Surrogate-model predictions

{"compound": "wurtzite ZnO", "space_group": "P63mc", "system": "K on Zn's site next to a vacancy of O", "method": "ML-predicted HSE06", "neutral-state association energy [eV]": 2.88}
{"compound": "monoclinic HfO2", "system": "1NN complex of K at an interstitial site with the Si-on-Hf substitution", "method": "ML-HSE06", "binding energy of the pair in charge state +1 [eV]": 0.9}
{"compound": "silicon", "system": "nearest-neighbor pair of Pd replacing a Si atom and a Bi_Si substitution", "method": "ML-estimated HSE06", "complex binding energy, Bi_Si(+1) + Pd_Si(-1) → Bi_Si–Pd_Si(0) [eV]": 0.57}
{"compound": "diamond", "system": "O-on-C substitution immediately neighbouring the N_C substitutional defect", "method": "ML-HSE06", "binding energy (positive if they attract) (N_C(0) + O_C(-1) → N_C–O_C(-1)) [eV]": 4.43}
{"compound": "HfZrO4", "space_group": "Pc", "system": "complex of a single Re atom replacing Zr and As substituting for Zr at nearest-neighbour separation, an ordered alloy", "method": "ML-estimated HSE06", "defect-pair binding energy for As_Zr(-3) + Re_Zr(-1) → As_Zr–Re_Zr(-4) [eV]": 0.01}
{"compound": "bulk hexagonal BN", "system": "complex of F on the N site and a Na atom occupying a B site", "method": "surrogate HSE06", "binding energy for all-neutral constituents [eV]": 6.88}
{"compound": "tetragonal SrTiO3", "system": "vacancy of Sr next to interstitial Mn", "method": "ML-HSE06", "association energy for v_Sr(-2) + Mn_i(+2) → v_Sr–Mn_i(0) [eV]": 1.37}
{"compound": "4H-SiC", "system": "F on C's site next to interstitial Na", "method": "estimated HSE06", "fixed-charge binding energy (q = +1) [eV]": 1.15}
{"compound": "wurtzite GaN", "system": "first-neighbour pair formed by Zr on the Ga sublattice and a single N interstitial", "method": "surrogate HSE06", "binding energy of the complex formed via Zr_Ga(+1) + N_i(0) → Zr_Ga–N_i(+1) [eV]": 0.61}
{"compound": "crystalline InGaZnO4, with Ga and Zn ordered in rows", "system": "complex of Si occupying one Zn site and a single Ge atom replacing Ga at nearest-neighbour separation", "method": "ML-HSE06", "binding energy in the neutral charge state [eV]": -0.67}
{"compound": "beta-Ga2O3", "system": "Cd on Ga's site next to Ge on Ga's site", "method": "ML-HSE06", "binding energy (positive if they attract) (between neutral defects) [eV]": 3.78}
{"compound": "GaP", "system": "arsenic dopant on a gallium site neighboring an interstitial vanadium atom", "method": "ML-DFT-HSE06", "complex binding energy (positive = bound) for As_Ga^{0} + vanadium_i^{0} + e⁻ -> (As_Ga-vanadium_i)^{-} [eV]": 0.92}
{"compound": "cubic GaAs", "system": "O on As's site next to interstitial Ni", "method": "ML-predicted HSE06", "defect-pair binding energy for O_As(-1) + Ni_i(0) → O_As–Ni_i(-1) [eV]": 0.65}
{"compound": "wurtzite AlN", "system": "single Ti atom replacing Al and the Nb_Al substitutional defect side by side", "method": "estimated HSE06", "binding energy associated with Nb_Al(0) + Ti_Al(-1) → Nb_Al–Ti_Al(-1) [eV]": 0.83}
{"compound": "zinc-blende ZnS", "space_group": "F-43m", "system": "1NN complex of a single Zn vacancy with Te substituting for S", "method": "surrogate HSE06", "binding energy of the complex formed via Te_S(0) + v_Zn(-2) → Te_S–v_Zn(-2) [eV]": 0.62}
{"compound": "α-Al2O3", "system": "Cd_Al substitutional defect next to an empty Al lattice site", "method": "ML-predicted HSE06", "binding energy for Cd_Al(-1) + v_Al(+1) → Cd_Al–v_Al(0) [eV]": 0.89}